Surrogate-model predictions for known or invented materials (not first-principles results):

1. Nb2Se(001)/TaN(11-20) [P-6m2] stack: ML-r²SCAN+rVV10 (remark: this method failed a lab check) interfacial work of separation 2.3 J/m^2
2. Ba3MgMn2As4Se6 (space group Pnnm), neutral Se vacancy, Se-rich: ML-r²SCAN+rVV10 E_form 2.4 eV
3. copper germanide (Cu5Ge3) (space group P63/mcm), (0001) surface: ML-r2SCAN WF 4.6 eV
4. Sr4Te3S (space group P2/c): ML-HSE06 electronic part of the relative permittivity (εel) 5.1
5. Cu6O27Sr2Tb2Ti8 (space group Im-3): ML-r2SCAN CBM effective mass 1.8 mₑ
6. KBiS2 (space group R-3m), (0001) surface, from the bulk band edges: ML-r2SCAN ionization energy 2.4 eV
7. CdO(100) deposited on Ca3SnO(100): ML-r²SCAN+rVV10 with HSE06 band edges valence band lineup (CdO measured from Ca3SnO) -2.5 eV
8. zirconium zinc silicide (Zr4ZnSi) (space group P4/mcc), (100) surface: ML-RPBE Ead of C using RPBE 0.8 eV
9. In0.4375Al0.5625As/Si0.21875Ge0.78125 on In0.125Ga0.875As(001): ML-HSE06 + spin-orbit coupling (remark: this method failed a lab check) valence band lineup (In0.4375Al0.5625As measured from Si0.21875Ge0.78125) -0.7 eV
10. intermetallic FePt2Sn(111) surface (space group P4/mmm): ML-r2SCAN WF 4.7 eV
11. calcium tantalum oxide (CaTa2O6) (space group P-31m): ML-r²SCANh electronic part of the relative permittivity (εel) 3.7
12. scandium hafnium zirconium germanide (Sc2Hf2ZrGe3) (space group Cmcm), (201) surface: ML-r2SCAN E_surf 1.7 J/m^2